Estimated by a model fitted to DFT

With ML-predicted HSE06, we obtain for the Y_Ga-F_i pair in zinc-blende GaAs (remark: shallow levels aren't counted) a +1/-1 thermodynamic level (from VBM) of 0.18 eV.
With estimated HSE06, we obtain for As replacing an In atom next to Li substituting for In in InGaZnO4 (P2/m) (an ordered alloy) (remark: shallow levels aren't counted) a transition level above valence band (+1/0) of 0.55 eV.
With estimated HSE06, we obtain for the N-on-O substitution next to the Fe interstitial in alpha-Al2O3 (R-3c) (remark: shallow levels aren't counted) an energy of the +3/+2 transition above the valence band top of 0.85 eV.
With ML-predicted HSE06, we obtain for Y in place of one Ga atom next to a N_i interstitial in wurtzite GaN (remark: shallow levels aren't counted) a transition level above valence band (+3/+2) of 0.09 eV.
With surrogate HSE06, we obtain for B on Be's site next to Ti on Be's site in wurtzite BeO (remark: shallow levels aren't counted) an energy of the -3/-4 transition above the valence band top of 8.92 eV.
With ML-estimated HSE06, we obtain for a nearest-neighbor pair of an extra, interstitial hydrogen atom and iron substituting for hafnium in polar orthorhombic HfO2 (remark: shallow levels aren't counted) an energy of the 0/-1 transition above the valence band top of 2.95 eV.
Calculations on F on P's site next to a vacancy of P in zinc-blende InP with ML-estimated HSE06 (remark: shallow levels aren't counted) yield a position of the +2/+1 level above the VBM of 0.49 eV.
With ML-predicted HSE06, we obtain for La on Si's site next to interstitial H in β-Si3N4 (remark: shallow levels aren't counted) a ε(0/-2) referenced to the valence band edge of 4.23 eV.
With ML-predicted HSE06, we obtain for I on Si's site next to S on Si's site in diamond cubic Si (Fd-3m) (remark: shallow levels aren't counted) a thermodynamic charge transition level (+3/+2) from the valence band of 0.44 eV.
With ML-predicted HSE06, we obtain for Y at a site normally held by Ti and a single Sb atom replacing Ti on neighbouring sites in rutile TiO2 (remark: shallow levels aren't counted) a location of ε(0/-1) above the valence band edge of 3.1 eV.
Calculations on Mg substituting for Si next to an extra, interstitial Mn atom in 4H-SiC with ML-predicted HSE06 (remark: shallow levels aren't counted) yield a ε(0/-1) referenced to the valence band edge of 1.97 eV.
With ML-estimated HSE06, we obtain for the first-neighbour pair formed by Cd on the Si sublattice and substitutional As on the Si site in α-quartz SiO2 (remark: shallow levels aren't counted) a transition level above valence band (0/-1) of 2 eV.
With ML-estimated HSE06, we obtain for the 1NN complex of a single N vacancy with the Ag_Al substitutional defect in wurtzite AlN (remark: shallow levels aren't counted) a transition level above valence band (0/-1) of 2.19 eV.
With estimated HSE06, we obtain for H at an interstitial site paired with an interstitial Co atom at nearest-neighbour distance in monoclinic ZrO2 (remark: shallow levels aren't counted) a +4/+3 thermodynamic level (from VBM) of 1.06 eV.
Calculations on a C vacancy beside Pd substituting for C in C (Fd-3m) with ML-predicted HSE06 (remark: shallow levels aren't counted) yield a thermodynamic charge transition level (-2/-3) from the valence band of 5.17 eV.
Calculations on Li on Ga's site next to interstitial Ga in β-Ga2O3 with estimated HSE06 (remark: shallow levels aren't counted) yield an energy of the +3/+2 transition above the valence band top of 0.27 eV.
With ML-HSE06, we obtain for the Li-on-W substitution adjacent to Si on the W sublattice in 2H-WS2 (P63/mmc) (remark: shallow levels aren't counted) a ε(0/-1) − E_V of 0.25 eV.
Calculations on B on Sn's site next to Sr on Sn's site in tetragonal SnO with ML-predicted HSE06 (remark: shallow levels aren't counted) yield a ε(0/-1) − E_V of 0.42 eV.
Calculations on the nearest-neighbour pair of substitutional F on the As site and the Cl_i defect in zinc-blende AlAs with surrogate HSE06 (remark: shallow levels aren't counted) yield a transition level above valence band (+1/-1) of 1.51 eV.
With ML-HSE06, we obtain for barium in place of one strontium atom paired with a Nb_Sr substitution in tetragonal SrTiO3 (remark: shallow levels aren't counted) a transition level above valence band (+3/+2) of 2.33 eV.
Calculations on Al on Zn's site next to interstitial Ni in zinc-blende ZnTe with ML-estimated HSE06 (remark: shallow levels aren't counted) yield a +2/+1 level, VBM-referenced of 0.13 eV.
With ML-HSE06, we obtain for an extra, interstitial Be atom next to a F_i interstitial in fluorite CaF2 (remark: shallow levels aren't counted) a +2/+1 ionization level above the VBM of 0.51 eV.